SrZr0.5Ti0.5O3/KNb0.25Sb0.75O3 heterojunction (substrate: PrScO3(001)) by an ML model of a dielectric-dependent hybrid + SOC (remark: this method failed a lab check) → E_c(KNb0.25Sb0.75O3) - E_c(SrZr0.5Ti0.5O3) -2.07 eV
KTaO3/CaTiO3 heterojunction (substrate: SrTiO3(001)) by an ML model of a dielectric-dependent hybrid + SOC (remark: this method failed a lab check) → E_c(CaTiO3) - E_c(KTaO3) 0.25 eV
NaTaO3/SrHf0.25Ti0.75O3 heterojunction (substrate: NaSbO3(001)) by an ML model of a dielectric-dependent hybrid + SOC (remark: this method failed a lab check) → E_c(SrHf0.25Ti0.75O3) - E_c(NaTaO3) -0.30 eV
β-In0.5Ga1.5O3/β-Al1.25Ga0.75O3 heterojunction (substrate: β-In0.25Ga1.75O3(001)) by an ML model of a dielectric-dependent hybrid + SOC (remark: this method failed a lab check) → E_c(β-Al1.25Ga0.75O3) - E_c(β-In0.5Ga1.5O3) 1.26 eV